Estimated by a model fitted to DFT

formula; method; remark; W_sep [J/m²]
Cd(0001) coating on fluorite-structured CaF2(110); estimated r2SCAN+rVV10; this method failed a lab check: a work of adhesion's change between two substrates; 0.39
Pnma HfSi(110) on Fd-3m Ge(100); estimated r2SCAN+rVV10; this method failed a lab check: work of separation; 1.81
Bi2Ru2O7(100) (Fd-3m) covered by TmAu(100) (Pm-3m); estimated r2SCAN+rVV10; -; 4.47
ZnGa2O4(110) (Fd-3m) covered by Pb2ZrTiO6(100) (I4mm) [perovskite (110)]; estimated r2SCAN+rVV10; -; 2.66